Crystal & Symmetry & Functional & Modulus of elasticity in shear [GPa] \\
\hline
ZnAg$_3$SnMo$_3$ & P$\bar{4}$m2, #115 & ML-r²SCAN & 49 \\
SrMgPH & R$\bar{3}$m, #166 & ML-r²SCAN & 38.0 \\
Sr$_2$PbO$_4$ & P$\bar{4}$m2, #115 & ML-r²SCAN & 36.3 \\
K$_2$Na$_3$B$_3$ & P4/mmm, #123 & ML-GGA-PBEsol & 6.1 \\